Surrogate-model predictions

With estimated DFT-r2SCAN, we obtain for Se migration by the vacancy mechanism in ZrN in Fm-3m (rock-salt, on N's site, paired with a vacancy of N) a migration barrier of 3.74 eV. Calculations on N-vacancy-assisted migration of N-site Cl in wurtzite aluminum nitride in P63mc, #186 (triply positive) with ML-estimated DFT-r2SCAN yield a migration barrier of 4.55 eV. With surrogate DFT-HSE06, we obtain for S migration by the interstitial mechanism in CaF2 in Fm-3m (fluorite-type, charge +2) a migration barrier of 1.27 eV. Calculations on Ag migration by the interstitial mechanism in MgO in Fm-3m (rock-salt, charge 0) with estimated DFT-r2SCAN yield a migration barrier of 0.39 eV. With ML-DFT-r2SCAN, we obtain for Cu_i diffusion in orthorhombic disilicon dinitride oxide in Cmc21, #36 (doubly positive) a migration barrier of 0.46 eV. With surrogate DFT-HSE06, we obtain for Sr_i diffusion in β-gallium(III) oxide in C2/m, #12 (doubly positive) a migration barrier of 0.86 eV. With ML-predicted DFT-HSE06, we obtain for As_i diffusion in garnet YAG in Ia-3d, #230 (triply positive) a migration barrier of 1.32 eV. Calculations on Co migration by the interstitial mechanism in ZnSe in F-43m (zinc-blende, charge 0) with estimated DFT-r2SCAN yield a migration barrier of 0.27 eV. Calculations on As migration by the interstitial mechanism in Cu2O in Pn-3m (cuprite, charge +3) with ML-estimated DFT-HSE06 yield a migration barrier of 0.98 eV. Calculations on interstitial vanadium diffusion in ordered crystalline IGZO in P2/m, #10 (triply positive) with ML-estimated DFT-HSE06 yield a migration barrier of 1.17 eV. Calculations on Ta_i diffusion in rhombohedral yttrium oxyfluoride in R-3m, #166 (net charge +5) with surrogate DFT-r2SCAN yield a migration barrier of 2.41 eV. With ML-predicted DFT-r2SCAN, we obtain for Mo-vacancy-assisted migration of Mo-site Zn in bcc molybdenum in Im-3m, #229 a migration barrier of 1.53 eV. Calculations on Cr migration by the interstitial mechanism in ZrO2 in P42/nmc (tetragonal, charge +2) with ML-DFT-HSE06 yield a migration barrier of 1.77 eV. Calculations on Ca migration by the vacancy mechanism in C in Fd-3m (diamond-cubic, on C's site, paired with a vacancy of C, charge -2) with ML-predicted DFT-r2SCAN yield a migration barrier of 8.8 eV. Calculations on S_i diffusion in 3C-silicon carbide in F-43m, #216 (doubly negative) with estimated DFT-r2SCAN yield a migration barrier of 1.85 eV. With surrogate DFT-HSE06, we obtain for Ti_i diffusion in zincblende zinc sulphide in F-43m, #216 (doubly positive) a migration barrier of 1.24 eV. Calculations on Si-vacancy-assisted migration of Si-site Pd in orthorhombic nickel monosilicide in Pnma, #62 with ML-DFT-r2SCAN yield a migration barrier of 1.7 eV. With estimated DFT-r2SCAN, we obtain for Ta-vacancy-assisted migration of Ta-site Sb in bcc tantalum in Im-3m, #229 a migration barrier of 1.04 eV. With ML-DFT-r2SCAN, we obtain for Mo_i diffusion in zincblende gallium phosphide in F-43m, #216 (net charge 0) a migration barrier of 1.15 eV. Calculations on Fe migration by the interstitial mechanism in GeO2 in P42/mnm (rutile, charge +3) with ML-estimated DFT-r2SCAN yield a migration barrier of 0.94 eV. Calculations on S_i diffusion in wurtzite beryllium oxide in P63mc, #186 (doubly negative) with estimated DFT-r2SCAN yield a migration barrier of 2.5 eV. With ML-predicted DFT-r2SCAN, we obtain for P-vacancy-assisted migration of P-site Cl in zincblende indium phosphide in F-43m, #216 (singly positive) a migration barrier of 2.2 eV. With ML-predicted DFT-r2SCAN, we obtain for C_i diffusion in α-quartz silica in P3221, #154 (doubly negative) a migration barrier of 2.16 eV. Calculations on O-vacancy-assisted migration of O-site N in polar orthorhombic hafnia in Pca21, #29 (singly negative) with ML-predicted DFT-HSE06 yield a migration barrier of 2.9 eV.